About these data: all values are estimated by a machine-learned model of the named method and are neither calculated nor measured. Some random noise has been added.

The value we adopt for the ML-HSE06 association energy (energy released on pairing, with all species neutral) of the nearest-neighbour pair of interstitial Mn and P substituting for Sb in GaSb (F-43m) is 0.6 eV.
When an extra Hf atom between lattice sites paired with one Ta atom in an interstitial position at nearest-neighbour distance in Si is treated with ML-HSE06, the neutral binding energy (referenced to the two isolated neutral defects, positive if pairing is favoured) is about 1.1 eV.
Using ML-HSE06, we find that the incremental interstitial binding energy for the dopant-decorated vacancy Ge3V in Si (Fd-3m) after capturing the Mo interstitial (remark: all defects neutral) is 2.99 eV.
For a pair of adjacent defects in HfSiO4 comprising one N atom in an interstitial position and Na substituting for Si (remark: all defects neutral), the pairwise binding energy expected from ML-HSE06 is about 5.3 eV.
The ML-HSE06 functional places the neutral-pair binding energy for the 1NN complex of H substituting for O with the vanadium interstitial in HfO2 (Pca21) at 2.5 eV.
The ML-HSE06 prediction for the attachment energy (one extra neutral interstitial joining a neutral cluster, positive if bound) of the complex formed when an interstitial Co atom joins a monovacancy with two Se substituted in its first shell in Ge is 2.5 eV.
Going by ML-HSE06, the pair stabilization energy (energy saved by combining two neutral defects into a neutral complex) for the Pd_i defect as a nearest neighbour of La occupying one Ge site in Ge (Fd-3m) should be 2.0 eV.
In ML-r2SCAN, the dopant segregation energy (positive if the dopant prefers the semiconductor interior to every interface site) associated with Pt at an interstitial site at the interface of Mo on Ge(001) (remark: an idealized interface) is -2.4 eV.
With exchange and correlation described by ML-r2SCAN+rVV10, the work of separation (relaxed separated slabs minus the joined interface, per unit area, with the impurity on its preferred side) for the Fe(110)-on-ZrO2(001) (baddeleyite structure) interface carrying a sheet density of 7.5e14 Mn atoms per cm² (remark: this method failed a lab check: a work of adhesion's change between two substrates) is 2.55 J/m².
Within the ML-r2SCAN approximation, the interface segregation energy (lowest-energy interface site minus semiconductor bulk site) for the Ta5Si3/SiGe(001) interface with Sb substituting for Si (remark: an idealized interface) takes the value -0.99 eV.
Next is one N atom in an interstitial position where Tl meets SiGe(001) (remark: an idealized interface), where ML-r2SCAN puts the interface segregation energy (lowest-energy interface site minus semiconductor bulk site) at -1.58 eV.
For the binding energy (neutral pair relative to its separate neutral parts, positive if bound) of a single P atom replacing Te paired with the Ti interstitial at nearest-neighbour distance in zinc-blende CdTe, ML-HSE06 yields 2.5 eV.
The ML-r2SCAN prediction for the relaxed separation energy per unit area of RuAl(110) deposited over 6.4 atoms/nm² of Zr on SrHfO3(001) (orthorhombic perovskite structure) (remark: not checked against measurements) is 1.3 J/m².
The entry for the CoAl(110)/MgO(001) (rock salt structure) interface after the addition of S at 1.9 atoms per nm² (remark: not checked against measurements) records the ML-r2SCAN relaxed separation work (lower of the values for leaving the impurity on the film or on the substrate) as 0.05 J/m².
If ML-r2SCAN is used for the ZrOs/Si(001) heterointerface hosting one S atom in an interstitial position (remark: an idealized interface), the resulting bulk-to-interface transfer energy (dopant energy at the best interface site minus that in the semiconductor) is -2.1 eV.
The ML-r2SCAN result for the interfacial segregation energy of an interface between alpha-FeSi2 (tetragonal) and Si(001) containing the Hf_i defect (remark: an idealized interface) is -2.8 eV.
If ML-HSE06 is used for a complex of Se substituting for O and La at a site normally held by Hf at nearest-neighbour separation in HfO2 (Pca21), the resulting binding energy (cost of moving the two defects far apart, all species neutral) is 0.4 eV.
